Estimates for ideal, clean interfaces

- film of cubic SrHg(100) on tetragonal Zr3Si(100): ML-predicted r2SCAN+rVV10 work of separation W_sep 2.35 J m-2
- film of MAX-phase V2GaC(10-10) on antiperovskite Ti3InN(110): ML-predicted r2SCAN+rVV10 work of separation W_sep 3.55 J m-2
- film of NaCl-type neodymium monotelluride (100) on orthorhombic AlGaN2(010) [wurtzite (10-10)]: ML-predicted r2SCAN+rVV10 (remark: this method failed a lab check: work of separation) work of separation W_sep 1.38 J m-2
- film of bcc niobium(110) on orthorhombic Ba2ZnSb2(010): ML-predicted r2SCAN+rVV10 (remark: this method failed a lab check: work of separation) work of separation W_sep 1.29 J m-2
- film of trigonal tantalum hemicarbide (01-11) on orthorhombic dimolybdenum carbide (111): ML-predicted r2SCAN+rVV10 work of separation W_sep 4.15 J m-2
- film of tetragonal CuMnAs(100) on rhombohedral Ca2AsI(0001): ML-predicted r2SCAN+rVV10 (remark: this method failed a lab check: work of separation) work of separation W_sep 0.49 J m-2
- film of hexagonal cobalt(10-11) on orthorhombic barium chloride (001): ML-predicted r2SCAN+rVV10 (remark: this method failed a lab check: work of separation) work of separation W_sep 0.7 J m-2
- film of orthorhombic zirconium monosilicide (001) on CsCl-type PrCd(100): ML-predicted r2SCAN+rVV10 work of separation W_sep 2.18 J m-2
- film of orthorhombic Ag3Sn(100) on γ′-Cu3Al(100): ML-predicted r2SCAN+rVV10 work of separation W_sep 2.14 J m-2
- Fm-3m CoSi2(110) on I4/mcm Ir3Si(101): ML-predicted r2SCAN+rVV10 work of separation W_sep 4.49 J m-2
- film of MAX-phase Ti2AlN(0001) on tetragonal V3B2(110): ML-predicted r2SCAN+rVV10 work of separation W_sep 5.61 J m-2
- P63/mmc NbSe2(0001) on Pbcn W2C(101): ML-predicted r2SCAN+rVV10 work of separation W_sep 2.47 J m-2